Machine-learning estimates, not calculations

{"formula": "zinc-blende CdTe", "case": "Cu at an interstitial site adjacent to an extra Co atom between lattice sites", "xc": "ML-predicted HSE06", "remark": "shallow levels aren't counted", "+2/0 charge-state transition energy above the VBM [eV]": 1.46}
{"formula": "wurtzite GaN", "case": "interstitial N adjacent to the Y_Ga substitutional defect", "xc": "ML-estimated HSE06", "pair binding energy (Y_Ga(0) + N_i(-1) → Y_Ga–N_i(-1)) [eV]": 0.52}
{"formula": "zinc-blende GaSb", "case": "W_Ga-V_Ga pair with charge -2", "xc": "ML-estimated HSE06", "migration barrier [eV]": 2.08}
{"formula": "C", "sg": "Fd-3m", "case": "complex of vanadium in an interstitial position and sulfur on a lattice site", "xc": "ML-HSE", "remark": "shallow levels aren't counted", "(2+/3+) defect level above the top of the valence band [eV]": 0.62}
{"formula": "zinc-blende SiGe", "case": "Al_Si-In_Si pair, an ordered alloy", "xc": "ML-estimated HSE06", "remark": "shallow levels aren't counted", "thermodynamic charge transition level (-1/-2) from the valence band [eV]": 0.23}
{"formula": "baddeleyite (ZrO2)", "case": "Al substituting for Zr next to the Ta_Zr substitutional defect", "xc": "ML-HSE06", "binding energy evaluated at the conduction band's bottom [eV]": 0.09}
{"formula": "zinc-blende ZnSe", "sg": "F-43m", "case": "1NN complex of the Ga-on-Zn substitution with a single Ca atom replacing Zn", "xc": "ML-predicted HSE06", "binding energy (positive if they attract) (between neutral defects) [eV]": 0.12}
{"formula": "ZrSiO4", "sg": "I41/amd", "case": "interstitially diffusing Hf, q = +4, zircon-type", "xc": "estimated r2SCAN", "diffusion barrier [eV]": 1.11}
{"formula": "zinc-blende InP", "case": "nickel interstitial beside interstitial nitrogen", "xc": "ML-predicted HSE06", "remark": "shallow levels aren't counted", "transition level above valence band (0/-1) [eV]": 0.93}
{"formula": "quartz-type GeO2", "case": "Sr substituting for Ge paired with Sn on the Ge sublattice at nearest-neighbour distance", "xc": "ML-predicted HSE06", "binding energy for Sn_Ge(0) + Sr_Ge(-2) → Sn_Ge–Sr_Ge(-2) [eV]": -0.03}
{"formula": "wurtzite AlN", "case": "P at a site normally held by N adjacent to O at an interstitial site", "xc": "ML-estimated HSE06", "binding energy at E_F = the conduction band's bottom [eV]": 0.26}
{"formula": "molybdenite (MoS2)", "sg": "P63/mmc", "case": "complex of a Mg_Mo substitution and a H_i interstitial", "xc": "ML-predicted HSE06", "binding energy of the neutral pair [eV]": 1.78}
{"formula": "monoclinic HfO2", "case": "one N atom in an interstitial position as a nearest neighbour of In occupying one Hf site", "xc": "ML-predicted HSE06", "remark": "shallow levels aren't counted", "ε(+1/0) referenced to the valence band edge [eV]": 2.34}
{"formula": "β-Ga2O3", "case": "substitutional K on the Ga site adjacent to the F_i defect", "xc": "estimated HSE06", "binding energy (positive if they attract) (K_Ga(+1) + F_i(0) → K_Ga–F_i(+1)) [eV]": 1.53}
{"formula": "3C-SiC", "case": "Zn_Si-V_Si pair in the -1 charge state", "xc": "estimated HSE06", "activation energy for migration [eV]": 4.3}
{"formula": "bixbyite Sc2O3", "case": "Al occupying one Sc site immediately neighbouring a vacancy left by a missing Sc atom", "xc": "ML-HSE06", "remark": "shallow levels aren't counted", "ε(+1/0) above the valence band maximum [eV]": 1.04}
{"formula": "TiO2", "sg": "P42/mnm", "case": "interstitial P atoms [+1], rutile", "xc": "estimated HSE06", "migration energy [eV]": 1.11}
{"formula": "Hf0.5Zr0.5O2 in hafnia's polar orthorhombic form, with Hf and Zr in alternate (001) planes", "case": "complex of C substituting for O and interstitial N", "xc": "estimated HSE06", "fixed-charge binding energy for C_O(+4) + N_i(-1) → C_O–N_i(+3) [eV]": 3.05}
{"formula": "crystalline InGaZnO4, with Ga and Zn ordered in rows", "case": "Hf occupying one Ga site in the first coordination shell of the Be_Ga substitutional defect", "xc": "ML-estimated HSE06", "remark": "shallow levels aren't counted", "position of the +1/0 level above the VBM [eV]": 0.4}
{"formula": "diamond-cubic Ge", "case": "complex of Al substituting for Ge and a Pd_Ge substitution", "xc": "ML-HSE06", "complex binding energy, Al_Ge(-1) + Pd_Ge(+1) → Al_Ge–Pd_Ge(0) [eV]": 0.6}
{"formula": "Si-I", "case": "complex formed by O in an interstitial position and vanadium in an interstitial position", "xc": "ML-predicted HSE06", "association energy for Oᵢ (q = 0) + vanadiumᵢ (q = 0) ⇌ (Oᵢ-vanadiumᵢ) (q = 0) (> 0 is attractive) [eV]": 0.66}
{"formula": "BAs", "sg": "F-43m", "case": "Si(i) in charge state 0, zinc-blende", "xc": "surrogate HSE06", "rate-limiting migration barrier [eV]": 1.18}
{"formula": "zinc-blende GaP", "case": "Mg on Ga's site next to interstitial F", "xc": "estimated HSE06", "binding energy (positive if they attract) (between neutral defects) [eV]": 1.45}
{"formula": "α-quartz SiO2", "sg": "P3221", "case": "one As atom in place of a host O atom in the first coordination shell of N occupying one O site", "xc": "ML-predicted HSE06", "binding energy (positive if they attract) (between neutral defects) [eV]": 2.11}
{"formula": "β-Si3N4", "case": "Te occupying one N site as a nearest neighbour of the Hf-on-Si substitution", "xc": "ML-estimated HSE06", "remark": "shallow levels aren't counted", "charge transition level (+3/+2) below the conduction band minimum [eV]": 5.58}
{"formula": "Cu2O", "sg": "Pn-3m", "case": "diffusing Co interstitials in charge state +2, cuprite", "xc": "ML-predicted r2SCAN", "rate-limiting migration barrier [eV]": 0.61}
{"formula": "zinc-blende ZnS", "sg": "F-43m", "case": "interstitial N beside Cl in place of one S atom", "xc": "ML-estimated HSE06", "remark": "shallow levels aren't counted", "+2/+1 charge-state transition energy above the VBM [eV]": 0.27}
{"formula": "alpha-SnO", "sg": "P4/nmm", "case": "complex of As at a Sn site and Fe in place of one Sn atom", "xc": "ML-HSE06", "remark": "shallow levels aren't counted", "ε(0/-1) above the valence band maximum [eV]": 0.54}
{"formula": "zinc-blende GaAs", "case": "Be on the Ga site paired with a P atom occupying a Ga site", "xc": "ML-predicted HSE06", "complex binding energy with E_F at mid-gap [eV]": 0.53}
{"formula": "θ-Al2O3", "case": "nearest-neighbor pair of In at an Al site and a B atom occupying an Al site", "xc": "ML-HSE06", "neutral-state association energy [eV]": 0.2}
{"formula": "bixbyite In2O3", "sg": "Ia-3", "case": "Cl_O-V_In pair", "xc": "estimated HSE06", "binding energy when E_F lies at the conduction band's bottom [eV]": 2.31}
{"formula": "bulk hexagonal BN", "case": "I on N's site next to interstitial H", "xc": "ML-HSE06", "remark": "shallow levels aren't counted", "+3/+1 charge-state transition energy above the VBM [eV]": 0.58}